Surrogate-model predictions

estimated HSE run on 2H-MoS2 (space group P63/mmc), Be on Mo's site next to W on Mo's site (remark: shallow levels aren't counted) finished: transition level above valence band (-2/-3) = 1.09 eV
ML-HSE run on alpha-CaF2, F_{i}-Mn_{i} (remark: shallow levels aren't counted) finished: transition level above valence band (+3/+2) = 1.63 eV
estimated HSE run on diamond-cubic Ge (space group Fd-3m), Bi_{Ge}-V_{Ge} finished: binding energy (positive if they attract) (between neutral defects) = 1.91 eV
ML-HSE run on wurtzite AlN, As_{N}-C_{Al} finished: binding energy (positive if they attract) (As_N(0) + C_Al(-3) → As_N–C_Al(-3)) = 2.45 eV
surrogate r²SCAN run on BN (space group P6_3/mmc), La_{i} diffusion, hexagonal, +3 charge state finished: migration barrier = 0.87 eV
ML-HSE run on monoclinic ZrO2, V_{O}-C_{i} finished: binding energy (positive if they attract) (v_O(+2) + C_i(-2) → v_O–C_i(0)) = 3.17 eV
ML-HSE run on wurtzite GaN (space group P63mc), Ti on Ga's site next to interstitial Mn finished: binding energy (positive if they attract) (Ti_Ga(+1) + Mn_i(0) → Ti_Ga–Mn_i(+1)) = 0.45 eV
surrogate HSE run on zincblende ZnSe, Nb_{Zn}-Te_{Se} (remark: shallow levels aren't counted) finished: transition level above valence band (0/-1) = 2.33 eV
ML-estimated HSE run on monoclinic HfO2 (space group P2_1/c), Ca_{Hf}-N_{i} finished: binding energy (positive if they attract) (Fermi level at the conduction band's bottom) = -0.92 eV
ML-estimated HSE run on α-Al2O3, In_{Al}-Li_{Al} finished: binding energy (positive if they attract) (between neutral defects) = 0.31 eV
estimated HSE run on zinc-blende AlAs (space group F-43m), As on Al's site next to Na on Al's site finished: binding energy (positive if they attract) (As_Al(+2) + Na_Al(-2) → As_Al–Na_Al(0)) = 1.54 eV
ML-predicted HSE run on diamond cubic Si (space group Fd-3m), Mn interstitial defect neighboring a vanadium interstitial defect (remark: shallow levels aren't counted) finished: transition level above valence band (+2/+1) = 0.49 eV
estimated HSE run on MgO (space group Fm-3m), diffusion of the As_{O}-V_{O} complex, rock-salt, -1 charge state finished: migration barrier = 4.73 eV
ML-predicted r²SCAN run on TiO2 (space group I4_1/amd), Re_{i} diffusion, anatase, +5 charge state finished: migration barrier = 2.06 eV
estimated HSE run on β-Ga2O3 (space group C2/m), Mg_{Ga}-Mn_{i} (remark: shallow levels aren't counted) finished: transition level above valence band (0/-1) = 4.03 eV
estimated HSE run on 4H-SiC (space group P6_3mc), F_{C}-S_{C} (remark: shallow levels aren't counted) finished: transition level above valence band (+3/+2) = 1.85 eV
ML-HSE run on rutile GeO2 (space group P42/mnm), Ga on Ge's site next to W on Ge's site (remark: shallow levels aren't counted) finished: transition level above valence band (+1/0) = 3.05 eV
ML-predicted HSE run on A-La2O3, Si_{La}-Sn_{La} finished: binding energy (positive if they attract) (between neutral defects) = 2.27 eV
ML-estimated HSE run on cuprite dicopper oxide, pair made of substitutional B on the Cu site and substitutional Fe on the Cu site (remark: shallow levels aren't counted) finished: transition level below conduction band (+1/0) = 0.62 eV
surrogate r²SCAN run on ZnO (space group P6_3mc), diffusion of the Se_{O}-V_{O} complex, wurtzite, neutral finished: migration barrier = 2.76 eV
ML-HSE run on zincblende GaAs, La_{Ga}-Mo_{Ga} finished: binding energy (positive if they attract) (La_Ga(0) + Mo_Ga(-1) → La_Ga–Mo_Ga(-1)) = 0.13 eV
ML-estimated HSE run on ceria (CeO2) (space group Fm-3m), Sc_{Ce}-Ni_{i} (remark: shallow levels aren't counted) finished: transition level above valence band (+1/0) = 2.29 eV
ML-estimated HSE run on low quartz (SiO2), Na_{Si}-Cr_{i} (remark: shallow levels aren't counted) finished: transition level above valence band (+2/+1) = 0.17 eV
ML-HSE run on beta-Si3N4 (space group P6_3/m), Mg_{Si}-Ta_{Si} finished: binding energy (positive if they attract) (between neutral defects) = 4.18 eV
ML-predicted HSE run on ZnGaInO4 (space group P2/m), Li_{Zn}-Sb_{In}, an ordered alloy finished: binding energy (positive if they attract) (Li_Zn(-1) + Sb_In(+2) → Li_Zn–Sb_In(+1)) = 0.7 eV
estimated r²SCAN run on Pt (space group Fm3̄m, no. 225), vacancy-assisted diffusion of substitutional chlorine on platinum sites, fcc finished: migration barrier = 0.79 eV
ML-HSE run on rutile SnO2 (space group P42/mnm), Be on Sn's site next to Re on Sn's site finished: binding energy (positive if they attract) (between neutral defects) = 4.72 eV
surrogate HSE run on zinc-blende SiGe (space group F-43m), As on Ge's site next to As on Si's site, an ordered alloy finished: binding energy (positive if they attract) (As_Ge(+1) + As_Si(+1) + 2 e⁻ → As_Ge–As_Si(0)) = 0.44 eV
ML-predicted HSE run on HfZrO4 (space group Pc), La on Hf's site next to Re on Zr's site, an ordered alloy (remark: shallow levels aren't counted) finished: transition level below conduction band (-3/-4) = 0.33 eV